A machine-learned model estimated all of the following values to approximate the stated functional; they are not calculations or measurements. Some random noise has been added.

Our surrogate r2SCAN estimate of the best-site segregation energy (interface minus semiconductor interior) for an interface between YB2 and Si(001) containing a substitutional Sn atom (remark: an idealized interface) is -0.7 eV.
With exchange and correlation described by surrogate r2SCAN, the segregation energy (minimum dopant energy over interface sites minus its energy within the semiconductor) for substitutional S placed at the Pd3Sn (relaxed from COD 9004160)-on-SiGe(110) interface (remark: an idealized interface) is -2.2 eV.
Surrogate r2SCAN best-site segregation energy (interface minus semiconductor interior) for the Be-on-Si substitution at the Re/SiGe(001) interface (remark: an idealized interface): -0.9 eV.
Question: For a substitutional Zn atom at the junction of Hf5Si3 and Si(111) (remark: an idealized interface), what is the dopant segregation energy in surrogate r2SCAN? Answer: -1.8 eV.
The surrogate r2SCAN data give the segregation energy (negative when the best interface site is more stable than a site inside the semiconductor) for the Sc interstitial at the interface of SiGe(001) with an overlayer of Pd2Ge (remark: an idealized interface) as about -3.1 eV.
Based on surrogate r2SCAN, the solute segregation energy (energy with the dopant at its preferred interface site less that with it in the semiconductor) for Li at an interstitial site at the CaGe2 (CaSi2 type)/Si(111) interface (remark: an idealized interface) is estimated at -0.36 eV.
Density functional theory with surrogate r2SCAN puts the interface segregation energy for a single Mn interstitial in the interfacial region of Sc/SiGe(001) (remark: an idealized interface) at -1.2 eV.
The value we adopt for the surrogate r2SCAN segregation energy (dopant energy at the best interface site minus that inside the semiconductor) of an extra Mn atom between lattice sites at the Cr/Si(001) interface (remark: an idealized interface) is -2.2 eV.
In surrogate r2SCAN, the segregation energy (best interface site versus semiconductor bulk, negative values favour pile-up) associated with a single Pd interstitial sitting between the PtPb4 film and the Ge(111) surface (remark: an idealized interface) is -1.4 eV.
Density functional theory with surrogate r2SCAN puts the segregation energy per dopant atom for a single Ta interstitial in the interfacial region of Hf2Si/SiGe(001) (remark: an idealized interface) at about -2.5 eV.
System: interstitial Co at the Si(001) face beneath a layer of Gd (remark: an idealized interface); functional: surrogate r2SCAN; segregation energy (dopant energy at the best interface site minus that inside the semiconductor): -2.7 eV.
Our surrogate r2SCAN estimate of the interfacial segregation energy (energy at the preferred interface site, taking the semiconductor interior as zero) for substitutional Sn located at the Si(110)/TiIr boundary (remark: an idealized interface) is -0.4 eV.
For a single Ni interstitial at the junction of Sb and Si(001) (remark: an idealized interface), surrogate r2SCAN gives the interface segregation energy (lowest-energy interface site minus semiconductor bulk site) as -0.57 eV.
In the surrogate r2SCAN description of the ErSb/Si(110) interface with Al on the Si sublattice (remark: an idealized interface), the segregation energy per atom (most stable interface position minus a position inside the semiconductor) is -1.1 eV.
The surrogate r2SCAN prediction for the minimum segregation energy (interface minus semiconductor interior, at the most favourable site) of a single C interstitial at the interface of Ge(001) with an overlayer of VIr3 (remark: an idealized interface) is -3.24 eV.
